an ML model of a dielectric-dependent hybrid+SOC predicts that the SrZrO3/NaSbO3 interface, coherently strained to (001)-oriented SrTiO3 (remark: this method failed a lab check) has a hole barrier from the first layer into the second of 0.41 eV.